{"formula": "InTa4Te8", "sg": "F-43m, #216", "case": "neutral V_Ta, Ta-rich regime", "xc": "ML-r²SCAN", "defect formation energy [eV]": 1.13}
{"formula": "N-terminated diamond(001)–NbSi2 interface", "xc": "ML-r²SCAN", "interface energy [J/m²]": 3.41}
{"formula": "Cu2F7Zn", "sg": "C2/c, #15", "xc": "ML-PBE0", "predicted band gap [eV]": 2.18}
{"formula": "CaIn4Sb3Ti3Zn10", "sg": "P4mm, #99", "xc": "ML-HSE06", "predicted band gap [eV]": 0.00}
{"formula": "amorphous Zr-Ge-O (cation ratio Zr:Ge = 67:33)", "xc": "ML-r2SCAN+rVV10", "remark": "a learned potential made the glass", "formation energy [eV/atom]": -3.02}
{"formula": "Np2SbTe(10-14) slab", "sg": "R-3m, #166", "xc": "ML-RPBE", "adsorption energy of H by RPBE [eV]": 0.24}
{"formula": "Al2As4P4Zn9", "sg": "P2_1, #4", "xc": "ML-r2SCAN and r2SCAN+rVV10", "electronic permittivity": 11.8}
{"formula": "CuHf9Li2N5", "sg": "R3m, #160", "xc": "ML-r²SCAN", "plasma frequency [eV]": 2.58}